# Properties predicted by machine learning for real and hypothetical materials (not first-principles results)

When Rh₆Sb₃TaY [Cm] is calculated with ML-r2SCAN meta-GGA, the average interband dielectric loss factor ε″ over the 800–2500 nm band is 29.8.
We ran ML-r2SCAN meta-GGA on Ca₂Cu₃Si₂ [C2/m] and found that its average interband dielectric loss factor ε″ over the 800–2500 nm band is 25.0.
We ran ML-r2SCAN meta-GGA on Ag₆MgV₂ [P4/mmm] and found that its average interband dielectric loss factor ε″ over the 800–2500 nm band is 45.8.
When Ti4Nb3Ga8Ru [Pnma] is calculated with ML-r2SCAN meta-GGA, the average interband dielectric loss factor ε″ over the 800–2500 nm band is 42.1.
When As₆FeNi [C2/m] is calculated with ML-r2SCAN meta-GGA, the average interband dielectric loss factor ε″ over the 800–2500 nm band is 9.4.
When Co₂MnPdSr [Imm2] is calculated with ML-r2SCAN meta-GGA, the average interband dielectric loss factor ε″ over the 800–2500 nm band is 28.7.
We ran ML-r2SCAN meta-GGA on PdSi₉ [R3̄m] and found that its average interband dielectric loss factor ε″ over the 800–2500 nm band is 9.2.
When Ga₂NiSn [P4/mmm] is calculated with ML-r2SCAN meta-GGA, the average interband dielectric loss factor ε″ over the 800–2500 nm band is 51.3.